# A fitted model's guesses for materials that may not exist

a-Si$_{0.8}$P$_{0.2}$O$_{2.1}$ on top of GaN / ML-r2SCAN with hybrid band edges (remark: a learned potential made the glass; this method failed a lab check) / electron injection barrier: 4.12 eV
amorphous Hf77Sc23 oxide / ML-r2SCAN+rVV10 (remark: a learned potential made the glass) / Young's modulus (Y): 148 GPa
Sc$_{2}$InAl$_{2}$ in P4/mbm, tetragonal / ML-DFT (r2SCAN) / free-carrier plasma frequency: 3.41 eV
Zr$_{5}$Te$_{4}$/Si(111) Schottky contact / ML-r2SCAN with HSE06 band edges (remark: this method failed a lab check) / Schottky barrier to the conduction band: 0.38 eV
LuOI bilayer / ML-r2SCAN+rVV10 (remark: this method failed a lab check) / work of adhesion: 0.265 J m⁻²
Ca$_{2}$CoB$_{6}$O$_{12}$ in R$\bar{3}$, rhombohedral / ML-r2SCAN+U / bulk elastic modulus: 96 GPa
Ca2Mg2GeSi in P4mm, Si on Ge's site, in the growth that favours it most / ML-r2SCAN with HSE06 band edges (remark: further charges may be stable) / formation energy (E$_{F}$ = E$_{g}$/2): 0.00 eV
Al in Fm-3m, dilute Sb solute / ML-DFT (r2SCAN) / solution energy E$_{sol}$ (elemental solute reference): 1.37 eV